At the ML-DFT (r2SCAN) level, BaAu₂Ag (space group Cmcm) shows a width of hyperbolic range of 0.000 eV. According to ML-DFT (r2SCAN), Tc₈AuGe₂ (space group C2/m) has a density of 11.6 g/cm³.